ML-r2SCAN gives tetragonal ScZrLa₂Sn₂ (space group I4mm) a 12 component of the elastic stiffness tensor in Voigt notation of 56 GPa.
ML-r2SCAN gives cubic Zr₄Co₂N (space group Fd3̄m) a D(E_F) of 0.537 per eV per atom.
ML-r2SCAN predicts that orthorhombic BaV(YF₄)F₆ (space group Pnma) has a splitting between the lowest and second-lowest conduction bands of 0.00 eV.
ML-r2SCAN+rVV10 predicts that CdSe (space group P42/mnm) has a hole effective mass m_h* in the (001) plane of 1.04 mₑ.